Values estimated by a neural network for materials that may not exist (not simulated directly).

Formula  Symmetry  Case  Method  Remark  Result
Hf₆₇Si₁₈Cu₁₅ glass  -  -  ML-DFT-r2SCAN  a learned potential made the glass  ΔEf -0.2 eV atom⁻¹
Ba₈RuAg₂  No. 12  -  ML-DFT-r2SCAN  -  estimated energy gap 0.0 eV
Be2Zn3Hg4Se3S6  Cm  -  ML-DFT-r2SCAN  -  clamped-ion dielectric permittivity ε(∞) 7.2
Na4Li6Zr5S15  R3  F on S's site  ML-r²SCAN+rVV10 with HSE06 band edges  further charges may be stable  (+/0) donor level above the valence band 2.4 eV
ZnCdSeS  Fdd2  Zn migration by the interstitial mechanism, charge: 2, path: the easiest  ML-HSE06 on a learned potential's paths  -  migration barrier Em 0.7 eV
Ga₃Pa₇O₁₉  No. 71  -  ML-DFT-HSE06  -  estimated energy gap 1.3 eV
Fe(110)/C54-structured TiSi₂(001) interface  -  -  ML-r²SCAN+rVV10  this method failed a lab check  work of interfacial separation per unit area 4.2 J m-2
Pt2SnO6  Pm  neutral Pt vacancy, Pt-rich  ML-r²SCAN+U  -  formation enthalpy 6.2 eV
38.3Al₂O₃–18B₂O₃–29.7CaO–14.1SiO₂ glass (mol%)  -  -  ML-r²SCAN+rVV10  a learned potential made the glass  ΔEf -3.1 eV atom⁻¹
Ti₂AlC(0001) on an InGaP₂(001) [zincblende (100)] substrate, lattice match 3  -  -  ML-r²SCAN+rVV10 with HSE06 band edges  this method failed a lab check  n-type barrier height 0.8 eV
97.4GeO₂–2.6Ta₂O₅ glass (mol%)  -  -  ML-r²SCAN+rVV10  a learned potential made the glass  ΔEf -1.8 eV atom⁻¹
K₂TeS₃(0001) slab  No. 147  -  ML-r²SCAN+rVV10  -  valence band maximum below the vacuum level 4.5 eV